Estimates for ideal, clean interfaces

With estimated r2SCAN+rVV10, we obtain for P4/mmm Sr2Nb5O9(001) on Cmcm CrB(010) a work of separation of 4.13 J/m². Calculations on Pm-3m CsCl (110)/P4₂/mnm MgH₂ (110) with estimated r2SCAN+rVV10 yield a work of separation of 0.32 J/m². With estimated r2SCAN+rVV10, we obtain for a film of Pt₃Sn (111) on PdCoO₂ (01−12) (delafossite type) (remark: this method has passed no lab check, and failed one on pairs that react) a work of separation of 1.85 J/m². With estimated r2SCAN+rVV10, we obtain for P-3m1 SrMg2Bi2(10-11) on Fm-3m Li3Sb(100) a work of separation of 0.93 J/m². Calculations on Pm-3m YPt₃ (110)/P6₃/mmc Cd (10-10) with estimated r2SCAN+rVV10 yield a work of separation of 3.39 J/m². With estimated r2SCAN+rVV10, we obtain for Fm-3m Co (111)/P4/nmm Ba₂OTe (001) (remark: this method failed a lab check: work of separation) a work of separation of 0.75 J/m². With estimated r2SCAN+rVV10, we obtain for P6₃/mmc Tc (0001)/P4₁32 Mo₃Al₂C (100) a work of separation of 4.52 J/m². Calculations on I4/mcm Fe₂B (211)/Pm-3m TmTl (110) with estimated r2SCAN+rVV10 yield a work of separation of 2.97 J/m².